Estimated by a model fitted to DFT

At the ML-predicted HSE06 level, a complex of Sn occupying one Hf site and Sn substituting for Hf at nearest-neighbour separation in polar orthorhombic HfO2 shows an energy gain upon Sn_Hf(-2) + Sn_Hf(-2) → Sn_Hf–Sn_Hf(-4) of -0.18 eV. At the estimated HSE06 level, Nb at a site normally held by Al adjacent to O at an interstitial site in α-Al2O3 shows a binding energy for Nb_Al(+1) + O_i(-2) → Nb_Al–O_i(-1) of 2.16 eV. At the surrogate HSE06 level, the 1NN complex of Mg occupying one Hf site with substitutional In on the Zr site in Hf0.5Zr0.5O2 in hafnia's polar orthorhombic form, with Hf and Zr in alternate (001) planes shows a neutral complex dissociation energy of 0.99 eV. According to ML-predicted HSE06, a single K interstitial immediately neighbouring the Lu-on-Si substitution in α-quartz SiO2 has a binding energy (positive if they attract) (Lu_Si(0) + K_i(+1) → Lu_Si–K_i(+1)) of 0.75 eV.